Machine-learning estimates, not calculations

[ML-predicted r2SCAN+rVV10] La(001) on LiF(110) (rock salt structure) (remark: this method failed a lab check: a work of adhesion's change between two substrates): ideal work of separation (W_sep) = 0.62 J m-2
[ML-predicted r2SCAN+rVV10] HfN (100) grown on MoSi2 (110): separation work = 2.6 J m-2
[ML-predicted r2SCAN+rVV10] P63mc AlN(10-10) on Fddd RuAl2(101): separation work = 2.12 J m-2
[ML-predicted r2SCAN+rVV10] Ni3Sn4 (100) grown on Si (100) (remark: this method failed a lab check: work of separation): separation work = 3.11 J m-2
[ML-predicted r2SCAN+rVV10] AlB2-type YSi2 (10-10) grown on AuZn (110): separation work = 2.02 J m-2
[ML-predicted r2SCAN+rVV10] Sn (101) grown on TlInS2 (0001) (remark: this method failed a lab check: work of separation): separation work = 0.39 J m-2
[ML-predicted r2SCAN+rVV10] Ta3B2 (100) grown on NiS (11-20): separation work = 3.33 J m-2
[ML-predicted r2SCAN+rVV10] V (111) grown on TiO2 (101) (P42/mnm) (remark: this method failed a lab check: work of separation): separation work = 3.63 J m-2
[ML-predicted r2SCAN+rVV10] YMg (100) grown on RbI (110) (remark: this method failed a lab check: work of separation): separation work = 0.42 J m-2
[ML-predicted r2SCAN+rVV10] ScAlO3 (100) grown on cubic ZrO2 (110): separation work = 2.28 J m-2
[ML-predicted r2SCAN+rVV10] cubic ZnS (110) grown on Ga4GeO8 (20-1): separation work = 0.31 J m-2
[ML-predicted r2SCAN+rVV10] I-42d SiO2(001) on R3m InSe(0001): separation work = 0.62 J m-2
[ML-predicted r2SCAN+rVV10] Ni3P (101) grown on MgGeP2 (110) (remark: this method failed a lab check: work of separation): separation work = 2.18 J m-2
[ML-predicted r2SCAN+rVV10] Cu (100) grown on Au (110): separation work = 2.82 J m-2
[ML-predicted r2SCAN+rVV10] calcium hexaboride-type YB6 (111) with a TiN (001) overlayer (remark: this method has passed no lab check, and failed one on pairs that react): ideal work of separation (W_sep) = 1.28 J m-2
[ML-predicted r2SCAN+rVV10] I4/mmm Gd2BiO2(001) on R3m MoS2(0001) (remark: this method failed a lab check: work of separation): separation work = 2.22 J m-2